Machine-learning estimates for known or invented materials (not first-principles results)

With ML-r²SCAN+rVV10 with HSE06 band edges, we obtain for Pd(111) on LiF(001) (rock salt structure) an electron barrier of 6.60 eV.
With ML-r²SCAN+rVV10, we obtain for the (102) surface of NdLiSe2 (P21/c) (remark: 4f levels left out) an ionization potential of 5.23 eV.
With ML-r²SCAN+rVV10, we obtain for AgInAl4Te8 (C2) a mean lattice thermal conductivity with one isotope of each element at 300 K by the Boltzmann equation in r2SCAN of 2.48 W/(m K).
Calculations on MgAgF4 (Cc) with ML-r²SCANh yield a formation energy of -2.57 eV/atom.
With ML-r2SCAN, we obtain for Mn2CaSr4O6S2 (P-4m2) a bulk modulus of 87 GPa.
With ML-HSE06, we obtain for AgSi2P3 (Cc) a predicted band gap of 0.95 eV.
With ML-r²SCAN+rVV10 with HSE06 band edges, we obtain for monolayer GaSe contacted by Ag(110) (remark: this method failed a lab check) an electron barrier of 0.53 eV.
Calculations on the (001) surface of VMnSmO5 (P-1) (from the bulk band edges) with ML-r²SCAN+U (remark: 4f levels left out) yield an ionization potential of 5.71 eV.
With ML-r²SCAN with HSE06 band edges, we obtain for Ni on Cu's site in CaCuP (P63/mmc) (in the growth that favours it most) (remark: further charges may be stable) a formation energy with Fermi level in mid gap of 0.36 eV.
With ML-r2SCAN, we obtain for Rh2Ge on SiGe(110) an interface energy of -0.23 J/m².
Calculations on non-crystalline Al2O3-Ga2O3-TeO2 (30.5 mol% TeO2 and 24.6 mol% Ga2O3, balance Al2O3) with ML-r²SCAN+rVV10 (remark: a learned potential made the glass) yield a Young's modulus of 110 GPa.
With ML-r2SCAN, we obtain for the (11-20) surface of Mo2CuLiN4 (R3m) a work function of 4.21 eV.